ML-r²SCAN with HSE06's shift predicts that a-(HfO2)0.63(La2O3)0.233(Sc2O3)0.137 (remark: a learned potential made the glass; this method failed a lab check) has a predicted Tauc gap of 5.43 eV.

ML-r²SCAN with HSE06's shift predicts that a-(HfO2)0.883(Ta2O5)0.095(Al2O3)0.022 (remark: a learned potential made the glass; this method failed a lab check) has a predicted Tauc gap of 5.03 eV.

ML-r²SCAN with HSE06's shift predicts that amorphous Hf77Ca15La8 oxide (remark: a learned potential made the glass; this method failed a lab check) has a predicted Tauc gap of 5.56 eV.

ML-r²SCAN with HSE06's shift gives a-(HfO2)0.603(Sc2O3)0.179(Ta2O5)0.103(MgO)0.115 (remark: a learned potential made the glass; this method failed a lab check) a predicted Tauc gap of 5.12 eV.